# ML estimates for real and hypothetical materials

[ML-r2SCAN with spin–orbit coupling] Ag₄Hf₂Ge₂S₅O₅ in P4₁: electronic band gap at the r2SCAN+SOC level = 1.8 eV
[ML-r2SCAN+rVV10] In₁₀Be₄Mg₆Te₄Se₁₅S₆ in Pc: lattice vibrational free energy at 298 K = -21 meV atom⁻¹
[ML-DFT-r2SCAN] Rh₃RuLa₄ in P4/mmm: imaginary part of the dielectric constant due to interband transitions at 0.75 eV = 49
[ML-DFT-r2SCAN] Ni₂TiSr in P4/mmm: average speed of sound = 2.8 km s⁻¹
[ML-DFT-r2SCAN] Ga₃AlBa₃ in P6₃/mmc: imaginary part of the dielectric constant due to interband transitions at 1.5 eV = 21
[ML-DFT-r2SCAN] Nb₂B in I4/m, V_{B} (q = 0) center, in the boron-rich limit: total magnetic moment change ΔM = 0.0 Bohr magnetons
[ML-DFT-r2SCAN] Mn₂LiS₄ in Fd-3m: spin polarization P at the Fermi energy = 97 %
[ML-DFT-r2SCAN] La2TiO5 in Pnma: largest gap in the vibrational density of states (VDOS) = 55 cm⁻¹
[ML-DFT-r2SCAN] BeLi₆O₄ in P6₃mc: density ρ = 2.3 g/cm³
[ML-DFT-r2SCAN] Hf₃Co in P6₃/mmc: vl = 3.7 km s⁻¹
[ML-DFT-r2SCAN] Bi₃Co₈Sc₃Hf₂ in P4/mmm: imaginary part of the dielectric constant due to interband transitions at 3 eV = 19
[ML-DFT-r2SCAN] V₃YO₉ in C2/c: bandgap (r2SCAN, SOC not included) = 3.1 eV
[ML-DFT-r2SCAN] Ca₄Mg₆SnB₂Au₂ (01-15) surface in R-3m: mean in-plane tensile surface stress = 0.5 N/m
[ML-r2SCAN+rVV10] ZnLa₂Se in Cmcm: resistivity scaling figure of merit ρλ for the best axis = 19 ×10⁻¹⁶ Ω m²
[ML-r2SCAN and r2SCAN+rVV10] Mg₃Si₂P₄ in C2/c: ε_ion = 8
[ML-r2SCAN with spin–orbit coupling] CaCuSbTe3 in P21/m: energy separation of the spin-split conduction bands = 0 meV